Approximate values from a learned model for materials that may not exist:

amorphous Y0.49Si0.27Al0.17Hf0.07O1.67; ML-DFT (r2SCAN) (remark: a learned potential made the glass); predicted energy gap including band tails: 4.47 eV
amorphous Mg51Sc49 oxynitride with 36% N; ML-hybrid DFT (HSE06) (remark: a learned potential made the glass); predicted energy gap including band tails: 3.31 eV
amorphous Ti0.59Si0.37Mg0.04O1.96; ML-hybrid DFT (HSE06) (remark: a learned potential made the glass); predicted energy gap including band tails: 4.21 eV
amorphous AlSiScOxNy (Al:Si:Sc = 68:27:5, O:N = 74:26); ML-DFT (r2SCAN) (remark: a learned potential made the glass); predicted energy gap including band tails: 3.32 eV